Within ML-r2SCAN meta-GGA, a-HfO$_{2}$ with a crystalline WTiC$_{2}$ overlayer (remark: a learned potential made the glass) is found to have an unrelaxed W$_{sep}$ of 1.56 J/m².